Estimates from a network trained on simulations for possibly hypothetical materials (not calculations)

Calculations on amorphous Ge37Se52S11 with ML-r2SCAN with HSE06's shift (remark: a learned potential made the glass; this method failed a lab check) yield an estimated Tauc optical gap of 1.5 eV.
Calculations on TiAuGa (F-43m) with ML-r²SCAN yield a modulus of rigidity of 51 GPa.